Machine-learning estimates, not calculations

Within surrogate r2SCAN+rVV10, a tetragonal Ta2B (001)/cubic Nb3Ge (100) junction is found to have an ideal work of separation (W_sep) of 4.56 J/m^2.

a fcc Cu (111)/orthorhombic ScGe (111) junction was studied in surrogate r2SCAN+rVV10, where its ideal work of separation (W_sep) equals 2.42 J/m^2.